- SrCoCl4 (Imma, #74): ML-r²SCAN+U+rVV10 and HSE06 electronic permittivity 2.91